Predictions of a model fitted to DFT for real and hypothetical materials (not simulated directly).

ML-r²SCAN+rVV10 predicts that InPS2Se2(0 1 -2) surface (space group P1, triclinic) has an IP of 6.19 eV.